## a-CaFeTaHf (atomic ratio Ca:Fe:Ta:Hf = 34:31:24:11)
ML-r2SCAN meta-GGA results
remark: a learned potential made the glass; the modulus is about 15% above a fully relaxed glass's
modulus of elasticity: 41.5 GPa

## Sc3Ti2N4 in P-3m1, (0001) surface
ML-RPBE results
adsorption energy of atomic nitrogen at the GGA-RPBE level: -2.05 eV

## Cu12Si12O37 in P1
ML-r²SCAN+U results
predicted band gap: 0.78 eV

## monolayer antimonene on Pt3Sn(111)
ML-r²SCAN+rVV10 results
work per unit area to rigidly separate the interface: 1.66 J m-2

## RuPSe in P21/c, S on Se's site, in the growth that favours it most
ML-r²SCAN with HSE06 band edges results
remark: further charges may be stable
ΔHf (EF = E_VBM + Eg/2): 0.20 eV

## YZn4Ni5Rh8 in Cmmm
ML-r2SCAN meta-GGA results
formation energy per atom: -0.26 eV/atom

## Cr12FeTa3O28 in P1
ML-r2SCAN meta-GGA results
incompressibility: 221 GPa

## monolayer phosphorene on As(0001)
ML-r²SCAN+rVV10 with HSE06 band edges results
remark: this method failed a lab check
ΦBn: 0.61 eV